Provenance: each value below was estimated by a machine-learned model emulating the named method, and none was calculated or measured. Some random noise has been added.

The predicted binding energy E<sub>b</sub> (neutral defects, energy cost of separating the pair) for B<sub>Si</sub>-H<sub>i</sub> in zinc-blende SiGe (ordered alloy structure), using surrogate DFT-HSE06, is 2.1 eV.
Next is one P atom in place of a host Si atom at the boundary between Si(001) and a film of PtGe₂ (CaCl2 type) (remark: an idealized interface), where surrogate DFT-r2SCAN puts the segregation energy (best interface site versus semiconductor bulk, negative values favour pile-up) at about -1.0 eV.
If you need the film-substrate work of separation (including relaxation, with the impurity remaining on the surface where it is more stable) for the interface between NiAl(110) and MoSi₂(001) (molybdenum disilicide type) containing C at 0.40 monolayer coverage (remark: this method has passed no lab check, and failed one on pairs that react), surrogate r2SCAN+rVV10 gives about 2.9 J/m^2.
Surrogate DFT-HSE06 E$_b$ (neutral defects, positive = bound) for a Ti interstitial defect next to a C interstitial defect in diamond-cubic germanium: 2.3 eV.
The entry for a vacancy whose nearest neighbours include two S and two As in diamond cubic Si (Fd-3m) records the surrogate DFT-HSE06 overall cluster binding energy (all species neutral, positive when more stable than the fully separated parts) as 9.0 eV.
Within the surrogate DFT-r2SCAN approximation, the bulk-to-interface transfer energy (dopant energy at the best interface site minus that in the semiconductor) for an interface between Rh₂Si and Si(110) containing substitutional As (remark: an idealized interface) takes the value -0.9 eV.
The short answer is that the surrogate DFT-r2SCAN interfacial dopant segregation energy for a single Se atom replacing Ge sitting between the Yb film and the Ge(110) surface (remark: an idealized interface) is about -4.3 eV.
